Machine-learning estimates, not calculations

## RbSmO₂(101̄4) on top of Ga₂Se₃(010)
surrogate r²SCAN+rVV10 results
work of separation (WoS): 0.8 J/m^2

## NbIr(100) on top of NiSi₂(111)
surrogate r²SCAN+rVV10 results
work of separation (WoS): 3.98 J/m^2